Estimates, from a fitted model

For each compound: ML-estimated band-gap energy [eV]; ML-estimated formation enthalpy [eV/atom]; ML-estimated Debye temperature Θ_D [K]
Nb2PdS6: 0.82 -0.90 269
Ba3Li2(SnS4)2: 2.75 -1.58 247
Cu0.78In0.17Ga0.83Se2: 1.49 -0.59 247
tetragonal CeSO (No. 129): 2.10 -3.03 355
orthorhombic NdScTe3 (No. 62): 0.47 -1.55 211
triclinic Cs2Ge(AuS2)2 (No. 2): 2.90 -0.78 130
Ba3Nb6Si3.97V0.03O26: 3.65 -3.08 469
Nd4Ga6O15: 4.46 -2.90 504
Cd0.93Zn0.07Se: 1.77 -0.73 187
Ba2Cr0.7B0.3S6: 1.69 -1.37 224
AgIn0.25Ga0.75Te2: 1.20 -0.31 174
InAsS3: 1.98 -0.43 222
Sr0.2Cd0.8H2O2: 4.40 -1.31 326
RbSmH2S2O9: 7.02 -2.08 326
Tl0.02K0.98AlSe3: 2.27 -1.05 174
Ba0.41Sr1.59MgWO6: 3.55 -3.01 446
Ag0.33Na0.67AsSe2: 1.70 -0.43 186
Sr2C0.8Si0.2: 1.19 -0.14 225
Cs3Al2As3: 1.49 -0.69 151
DyFe0.95In0.05O3: 2.13 -2.85 478
(NH4)2GeCl4: 4.40 -0.64 248
Mn3.6Si0.4Ta2O9: 3.56 -2.64 431
Zn0.65Pd0.35Ga2Se4: 2.01 -0.75 242
K3Sn3HO8: 3.70 -1.89 402
Ti0.98SP0.02Se: 0.36 -1.32 262
Sr0.15Eu0.85Te0.55Se0.35S0.1: 1.81 -2.08 198
Zn2.8Cd0.2P2: 1.31 -0.35 325
K6MgS4: 3.05 -1.42 263
Ta2FeNO5: 1.62 -2.38 416
Ta0.5V0.5Cu3S4 (P-43m): 1.86 -0.67 270
Sb0.92Bi0.08SI: 1.80 -0.32 148
Ta2Tl4O11: 2.41 -1.73 306